At the ML-DFT (r2SCAN) level, Bi2Pm3La4Cl3O12 in P4/mmm, No. 123 shows a hole effective mass of 1.03 mₑ.